Surrogate-model predictions for known or invented materials (not first-principles results)

| crystal | space group | theory | Poisson coefficient |
|---|---|---|---|
| BaCoIn5 | P4/mmm | ML-DFT-r2SCAN | 0.229 |
| orthorhombic VMo₂B₂ | Immm, no. 71 | ML-DFT-r2SCAN | 0.232 |